A fitted model's guesses for known or invented materials.

* junction between In₀.₂₅Al₀.₇₅P and AlAs₀.₃₁₂₅P₀.₅Sb₀.₁₈₇₅, pseudomorphic on GaAs(110): ML-HSE06 + spin-orbit coupling (remark: this method failed a lab check) conduction band lineup (AlAs₀.₃₁₂₅P₀.₅Sb₀.₁₈₇₅ measured from In₀.₂₅Al₀.₇₅P) 0.0 eV